crystal; symmetry; system; method; remark; result
Cs8Hf3Mg3Se2S12; No. 4; (100) surface; ML-r2SCAN+rVV10; -; specific surface energy 0.26 J m-2
KCdGeP2; P-1; -; ML-r2SCAN meta-GGA; -; ion-clamped dielectric constant 7.81
MgIn contact to 6H-SiC(0001); -; -; ML-r2SCAN meta-GGA; -; energy per unit interface area 1.45 J m-2
SrSn0.25Ti0.75O3–Na0.5Ag0.5TaO3 heterointerface grown on La0.5Y0.5ScO3(001); -; -; an ML model of a dielectric-dependent hybrid+SOC; this method failed a lab check; valence-band offset (SrSn0.25Ti0.75O3 minus Na0.5Ag0.5TaO3) -0.31 eV
LiYbIn; No. 187; -; ML-r2SCAN meta-GGA; -; incompressibility 36.2 GPa
Sc3TaC; No. 164; -; ML-r2SCAN meta-GGA; -; predicted energy band gap 0.00 eV
Cu2ZnSiS4; No. 31; absolute temperature 300 K; ML-r2SCAN meta-GGA; -; κL (isotopically pure) 7.2 W/(m·K)
Co(0001)/Al-terminated Ti3AlC2(0001); -; -; ML-r2SCAN+rVV10; this method failed a lab check; ideal work of separation (W_sep) 3.85 J m-2